Estimates, from a fitted model

Yes — the room-temperature ML-estimated lattice constant a of F-43m RuMnSb is 6.3 angstroms.